Values estimated by a neural network for possibly hypothetical materials.

Calculations on migration of the O interstitial in bismuth indium oxide Bi₃InO₆ (Ia3̄) (path: the easiest) with ML-HSE06 on a learned potential's paths yield a migration barrier of 1.20 eV.

Calculations on Rh vacancy migration in dirhodium trisulfide (R3̄) (ion charge: 2, path: the easiest) with ML-r2SCAN+rVV10 on a learned potential's paths yield a migration barrier of 2.17 eV.

Calculations on Li vacancy migration in lithamide (I4̄) (ion charge: 1, path: the easiest) with ML-HSE06 on a learned potential's paths yield a migration barrier of 0.43 eV.

Calculations on Mg vacancy migration in NbMg₃ intermetallic (P6₃/mmc) (path: the easiest) with ML-r2SCAN on a learned potential's paths yield a migration barrier of 0.42 eV.

Calculations on O vacancy migration in calcium iridate (R3c) (ion charge: -2, path: the easiest) with ML-r2SCAN on a learned potential's paths yield a migration barrier of 1.90 eV.

With ML-HSE06 on a learned potential's paths, we obtain for Zn vacancy migration in ordered ZnTe₀.₂₅Se₀.₇₅ (P4̄3m) (ion charge: 2, path: the easiest) a migration barrier of 1.12 eV.

Calculations on C vacancy migration in Fe₂(CO₃)₃ (R3) (ion charge: 2, path: the easiest) with ML-HSE06 on a learned potential's paths yield a migration barrier of 1.73 eV.

With ML-HSE06 on a learned potential's paths, we obtain for O vacancy migration in GeTa₂O₆ (C2/c) (ion charge: -2, path: the easiest) a migration barrier of 1.09 eV.

With ML-HSE06 on a learned potential's paths, we obtain for Li migration by the vacancy mechanism in Li2O2 (P63/mmc) (charge: 1, path: the easiest) a migration barrier of 0.35 eV.

With ML-r2SCAN on a learned potential's paths, we obtain for N vacancy migration in gadolinium tungsten nitride GdWN₃ (Pna2₁) (ion charge: -3, path: the easiest) a migration barrier of 0.97 eV.

With ML-HSE06 on a learned potential's paths, we obtain for Bi vacancy migration in bismuth orthoniobate (I4₁/a) (ion charge: 3, path: the easiest) a migration barrier of 2.61 eV.

With ML-HSE06 on a learned potential's paths, we obtain for Pd vacancy migration in Pd₂MgGeO₄ (I4̄2m) (ion charge: 1, path: the easiest) a migration barrier of 0.93 eV.

With ML-r2SCAN on a learned potential's paths, we obtain for migration of the Au interstitial in CaAu₄Al₄ intermetallic (P4₂/nmc) (path: the easiest) a migration barrier of 0.48 eV.

With ML-r2SCAN on a learned potential's paths, we obtain for migration of the Ba interstitial in BaNb(MnO₄)₂ (C2/m) (ion charge: 2, path: the easiest) a migration barrier of 1.29 eV.

Calculations on migration of the As interstitial in germanium monoarsenide (C2/m) (path: the easiest) with ML-r2SCAN+rVV10 on a learned potential's paths yield a migration barrier of 0.30 eV.

With ML-r2SCAN on a learned potential's paths, we obtain for O vacancy migration in B1 magnesium monoxide (ion charge: -2, path: the easiest) a migration barrier of 2.41 eV.

Calculations on Ag vacancy migration in Ag₂SiS₃ (P2₁/c) (ion charge: 1, path: the easiest) with ML-r2SCAN on a learned potential's paths yield a migration barrier of 0.17 eV.

With ML-HSE06 on a learned potential's paths, we obtain for O vacancy migration in indium iridium oxide In₆IrO₁₂ (R3̄) (ion charge: -2, path: the easiest) a migration barrier of 0.98 eV.

With ML-HSE06 on a learned potential's paths, we obtain for Lu migration by the vacancy mechanism in LuTaS4 (P2/c) (charge: 3, path: the easiest) a migration barrier of 1.40 eV.

Calculations on Cd migration by the vacancy mechanism in CdS (F-43m) (charge: 2, path: the easiest) with ML-HSE06 on a learned potential's paths yield a migration barrier of 0.93 eV.

Calculations on O migration by the interstitial mechanism in ZrSnO4 (I-4m2) (path: the easiest) with ML-HSE06 on a learned potential's paths yield a migration barrier of 1.38 eV.

Calculations on Be migration by the vacancy mechanism in BeSnP2 (P-4m2) (charge: 3, path: the easiest) with ML-HSE06 on a learned potential's paths yield a migration barrier of 2.19 eV.

Calculations on O migration by the interstitial mechanism in Cu4SnPt3O8 (R-3m) (path: the easiest) with ML-r2SCAN+U on a learned potential's paths yield a migration barrier of 0.97 eV.

With ML-r2SCAN on a learned potential's paths, we obtain for Fe vacancy migration in vanadium iron germanide VFe₁₄Ge (Cmmm) (path: the easiest) a migration barrier of 0.69 eV.

Calculations on Ag migration by the vacancy mechanism in Ba2Ag2NiO2Se2 (I4/mmm) (charge: 1, path: the easiest) with ML-HSE06 on a learned potential's paths yield a migration barrier of 0.13 eV.

With ML-r2SCAN on a learned potential's paths, we obtain for Cd vacancy migration in cadmium peroxide (P4₃2₁2) (ion charge: 2, path: the easiest) a migration barrier of 0.83 eV.

Calculations on Pd migration by the interstitial mechanism in Pd3Cu (Pm-3m) (path: the easiest) with ML-r2SCAN on a learned potential's paths yield a migration barrier of 0.33 eV.

With ML-r2SCAN on a learned potential's paths, we obtain for Cu migration by the interstitial mechanism in Cu7Rh (Fm-3m) (path: the easiest) a migration barrier of 0.15 eV.

Calculations on Cu migration by the vacancy mechanism in Sr4Cu3Ag (Pmm2) (path: the easiest) with ML-r2SCAN on a learned potential's paths yield a migration barrier of 0.83 eV.

Calculations on Pt vacancy migration in TaFeRuPt intermetallic (Pmmm) (path: the easiest) with ML-r2SCAN on a learned potential's paths yield a migration barrier of 2.14 eV.

With ML-r2SCAN+rVV10 on a learned potential's paths, we obtain for Lu migration by the vacancy mechanism in Lu4Y2O (I4/mmm) (charge: 2, path: the easiest) a migration barrier of 0.81 eV.

Calculations on Fe vacancy migration in calcium iron germanide CaFe₆Ge₆ (P6/mmm) (path: the easiest) with ML-r2SCAN on a learned potential's paths yield a migration barrier of 1.46 eV.